Estimated by a model fitted to DFT

At the ML-DFT-HSE06 level, Be on Ga's site next to interstitial Fe in zinc-blende GaAs (F-43m) (remark: shallow levels aren't counted) shows a (0/-1) CTL above the VBM of 1.15 eV.

According to ML-predicted DFT-r2SCAN, Fe hopping between interstitial positions in corundum aluminium oxide (#167) (neutral charge state) has a migration barrier of 2 eV.

According to surrogate DFT-HSE06, Ta on Si's site next to a vacancy of O in ZrSiO4 (I41/amd) has a binding energy (isolated defects minus complex) for neutral defects of 1.53 eV.

At the estimated DFT-HSE06 level, the C_Zn–Zn_O complex in zinc(II) oxide (ZnO) shows a binding energy (isolated defects minus complex) for EF at midgap of 1.16 eV.